Mn3Bi3S2Cl3O4 in C2/m; ML-DFT-HSE06; predicted band gap: 2.4 eV